Rough figures, taken from calculations and perturbed at random.

Note that the approximate r2SCAN+rVV10 with HSE06 band edges hole barrier for P4/mmm TiAl(101) on I41/amd SrCu2O2(100) (remark: this method failed a lab check: a barrier's change between two metals on one substrate) is 1.6 eV.
Turning to Cu on an InGaAs2(110) substrate (remark: this method failed a lab check: a barrier's change between two contacts on one III–V crystal; this method failed a lab check: a barrier's change between two nitrides or other such compounds on Si or Ge), the approximate r2SCAN with HSE06 band edges hole barrier amounts to about 0.61 eV.
Q: What is the approximate r2SCAN+rVV10 with HSE06 band edges hole barrier for hexagonal NbAu2(11-20)/cubic MgSe(100) (remark: this method failed a lab check: a barrier's change between two metals on one substrate)? A: 3.0 eV.
Checked the approximate r2SCAN with HSE06 band edges hole barrier for Mo2C on GaN(10-10) (remark: this method failed its lab check) and got 2.6 eV.
